amorphous Si65Al16Ti15V4 oxide by ML-r2SCAN (remark: a learned potential made the glass) → formation energy -2.95 eV/atom
amorphous Ga62Ta31Y7 oxide by ML-r2SCAN (remark: a learned potential made the glass) → formation energy -2.62 eV/atom
amorphous Mn81Mg19 oxide by ML-r2SCAN (remark: a learned potential made the glass) → formation energy -1.88 eV/atom
amorphous Si76Ta13La11 oxide by ML-r2SCAN (remark: a learned potential made the glass) → formation energy -3.01 eV/atom
amorphous Si<sub>0.44</sub>Y<sub>0.34</sub>Al<sub>0.22</sub>O<sub>1.028</sub>N<sub>0.462</sub> by ML-r2SCAN (remark: a learned potential made the glass) → formation energy -2.65 eV/atom
amorphous 91.3SiO<sub>2</sub>·2.6La<sub>2</sub>O<sub>3</sub>·4.1SrO·2.1MgO by ML-r2SCAN (remark: a learned potential made the glass) → formation energy -2.98 eV/atom
amorphous Ge<sub>0.4</sub>Al<sub>0.31</sub>Mg<sub>0.29</sub>O<sub>1.074</sub>N<sub>0.321</sub> by ML-r2SCAN (remark: a learned potential made the glass) → formation energy -2.21 eV/atom
amorphous Ga<sub>0.66</sub>Al<sub>0.24</sub>La<sub>0.1</sub>O<sub>1.054</sub>N<sub>0.297</sub> by ML-r2SCAN (remark: a learned potential made the glass) → formation energy -2.23 eV/atom
amorphous Mg<sub>16</sub>Ge<sub>29</sub>Sb<sub>5</sub>Se<sub>50</sub> by ML-r2SCAN+D3 (remark: a learned potential made the glass) → formation energy -0.44 eV/atom
amorphous 86.4SiO<sub>2</sub>·13.6Y<sub>2</sub>O<sub>3</sub> by ML-r2SCAN (remark: a learned potential made the glass) → formation energy -3.11 eV/atom
amorphous 21.2La<sub>2</sub>O<sub>3</sub>·42.4SiO<sub>2</sub>·36.4TiO<sub>2</sub> by ML-r2SCAN (remark: a learned potential made the glass) → formation energy -3.28 eV/atom
amorphous La51Y36As13 oxide by ML-r2SCAN (remark: a learned potential made the glass) → formation energy -3.33 eV/atom